Properties predicted by machine learning for materials that may not exist:

formula	functional	remark	predicted optical band gap Eg from the Tauc plot [eV]
a-Ti0.63Hf0.18Al0.11Ge0.08Ox	ML-r2SCAN with HSE06's shift	a learned potential made the glass; this method failed a lab check	4.15
a-Ga0.42Se0.39As0.19	ML-r2SCAN with HSE06's shift	a learned potential made the glass; this method failed a lab check	1.43
a-Al0.52Ge0.26Na0.14Ti0.08Ox	ML-r2SCAN with HSE06's shift	a learned potential made the glass; this method failed a lab check	4.71
a-Se0.66Ge0.2Te0.14	ML-r2SCAN with HSE06's shift	a learned potential made the glass; this method failed a lab check	1.42
a-Li0.41Ti0.32Hf0.27Ox	ML-r2SCAN with HSE06's shift	a learned potential made the glass; this method failed a lab check	4.38
amorphous Zr53Mg47 oxide	ML-r2SCAN with HSE06's shift	a learned potential made the glass; this method failed a lab check	5.31
amorphous Ge31Sb23Se16Te30	ML-r2SCAN with HSE06's shift	a learned potential made the glass; this method failed a lab check	0.48
amorphous Al55Si21Cr18Ca6 oxide	ML-r2SCAN with HSE06's shift	a learned potential made the glass; this method failed a lab check	4.17
amorphous Ni88Nb10W2 oxide	ML-r2SCAN with HSE06's shift	a learned potential made the glass; this method failed a lab check	3.93
a-Zr0.54Ta0.29Y0.17Ox	ML-r2SCAN with HSE06's shift	a learned potential made the glass; this method failed a lab check	4.92
a-Al0.51Si0.39Y0.1Ox	ML-r2SCAN with HSE06's shift	a learned potential made the glass; this method failed a lab check	6.33
a-Ca0.66La0.29Hf0.05Ox	ML-r2SCAN with HSE06's shift	a learned potential made the glass; this method failed a lab check	4.61
a-Se0.7Te0.19Ge0.11	ML-r2SCAN with HSE06's shift	a learned potential made the glass; this method failed a lab check	1.17
a-Al0.44Nb0.32Bi0.12Ge0.12Ox	ML-r2SCAN with HSE06's shift	a learned potential made the glass; this method failed a lab check	4.28
a-Hf0.51Al0.27Si0.22Ox	ML-r2SCAN with HSE06's shift	a learned potential made the glass; this method failed a lab check	5.82
a-Te0.82Nb0.13As0.05	ML-r2SCAN with HSE06's shift	a learned potential made the glass; this method failed a lab check	0.69
amorphous titanium barium oxynitride (Ti0.87Ba0.13O0.748N0.748)	ML-r2SCAN with HSE06's shift	a learned potential made the glass; this method failed a lab check	2.95
amorphous tungsten strontium oxynitride (W0.98Sr0.02O0.757N1.469)	ML-r2SCAN with HSE06's shift	a learned potential made the glass; this method failed a lab check	2.74
a-Ge0.52Se0.3As0.18	ML-r2SCAN with HSE06's shift	a learned potential made the glass; this method failed a lab check	0.57
a-K0.57Si0.3Ba0.13Ox	ML-r2SCAN with HSE06's shift	a learned potential made the glass; this method failed a lab check	4.61
amorphous Ge60Zr35Al5 oxide	ML-r2SCAN with HSE06's shift	a learned potential made the glass; this method failed a lab check	5.10
a-Ga0.68Si0.32Ox	ML-r2SCAN with HSE06's shift	a learned potential made the glass; this method failed a lab check	4.06
a-Sb0.32Te0.29As0.27S0.12	ML-r2SCAN with HSE06's shift	a learned potential made the glass; this method failed a lab check	0.65
a-Te0.44Ge0.34Se0.22	ML-r2SCAN with HSE06's shift	a learned potential made the glass; this method failed a lab check	0.69
a-Te0.7Sb0.19Ge0.11	ML-r2SCAN with HSE06's shift	a learned potential made the glass; this method failed a lab check	0.54
amorphous Zr48Hf40Al12 oxynitride with 16% N	ML-r2SCAN with HSE06's shift	a learned potential made the glass; this method failed a lab check	3.92
amorphous Al66Bi34 oxide	ML-r2SCAN with HSE06's shift	a learned potential made the glass; this method failed a lab check	3.88
a-Hf0.54Ta0.37Al0.09Ox	ML-r2SCAN with HSE06's shift	a learned potential made the glass; this method failed a lab check	4.91
a-Te0.37Se0.25Sb0.23Ta0.15	ML-r2SCAN with HSE06's shift	a learned potential made the glass; this method failed a lab check	1.03
amorphous silicon aluminum oxynitride (Si0.51Al0.49O0.54N0.81)	ML-r2SCAN with HSE06's shift	a learned potential made the glass; this method failed a lab check	4.84
amorphous silicon phosphorus zirconium calcium oxynitride (Si0.52P0.33Zr0.09Ca0.06O0.743N0.908)	ML-r2SCAN with HSE06's shift	a learned potential made the glass; this method failed a lab check	3.85
a-La0.4Hf0.36Ba0.24Ox	ML-r2SCAN with HSE06's shift	a learned potential made the glass; this method failed a lab check	5.16